# Predictions of a model fitted to DFT

ML-r2SCAN run on Ca2AlSbO6 (C2/c) finished: ε_∞ = 3.58